Output of a DFT surrogate (not simulated directly):

NiAl24O7N32 [No. 38] by ML-HSE06 hybrid DFT → predicted band gap 1.92 eV
Li3In6SeClF9 [P21] by ML-G0W0 with spin-orbit coupling → predicted band gap 2.22 eV
LiCaPd [No. 129] by ML-HSE06 hybrid DFT → predicted band gap 0.00 eV
Ga3PSe3 [No. 15] by ML-G0W0 with spin-orbit coupling → predicted band gap 1.78 eV
In3SbTeS2 [No. 118] by ML-HSE06 hybrid DFT → predicted band gap 0.85 eV
ordered BeCr2Se3.5S0.5 [No. 2] by an ML model of an optimally tuned hybrid with spin-orbit coupling → predicted band gap 1.32 eV
CuPdTiTe3 [No. 42] by ML-HSE06 hybrid DFT → predicted band gap 0.00 eV
Ra2PuO4 [No. 14] by ML-HSE06 hybrid DFT → predicted band gap 3.03 eV
CaInSe2 [P4/mmm] by ML-HSE06+D3 → predicted band gap 0.00 eV
Ca6Ba2TeS3 [C2/m] by ML-HSE06 hybrid DFT → predicted band gap 0.00 eV
SrBe2AsP [No. 107] by ML-DD-r2SCANH with spin-orbit coupling → predicted band gap 1.30 eV
Ge26Cs24MnN6O2S2 [No. 2] by ML-HSE06 hybrid DFT → predicted band gap 1.07 eV
Si16H14S4 [No. 14] by ML-HSE06 hybrid DFT → predicted band gap 2.86 eV
Hf2ZrGeO8 [I-42m] by ML-HSE06 hybrid DFT → predicted band gap 6.14 eV
Rb4AgBr5 [No. 79] by ML-HSE06 hybrid DFT → predicted band gap 4.20 eV
C5H7BClNO2 [Pc] by ML-HSE06 hybrid DFT → predicted band gap 4.61 eV
wurtz-stannite AgCd2GaS4 by ML-HSE06 hybrid DFT → predicted band gap 2.24 eV
ZnRh2Sb4 [No. 227] by ML-HSE06 hybrid DFT → predicted band gap 0.00 eV
Zn3Si8AgC12 [C2/c] by ML-HSE06 hybrid DFT → predicted band gap 0.16 eV
Cs3SbO4 [No. 6] by ML-HSE06 hybrid DFT → predicted band gap 4.19 eV
CaIrO4 [No. 62] by ML-HSE06 hybrid DFT → predicted band gap 1.12 eV
RuGa2AsTe2 [No. 119] by ML-QSGW → predicted band gap 0.64 eV
Ni(PoO3)2·4H2O [No. 14] by ML-HSE06 hybrid DFT → predicted band gap 4.37 eV
K3GeTe3 [No. 15] by ML-G0W0 with spin-orbit coupling → predicted band gap 2.50 eV